Rough figures, taken from calculations and perturbed at random

With approximate HSE06 hybrid DFT, we obtain for a hydrogen–tungsten defect pair (Hᵢ–W_Hf) in m-HfO₂ a charge-state transition level (0/-1) referenced to the VBM of 4.94 eV.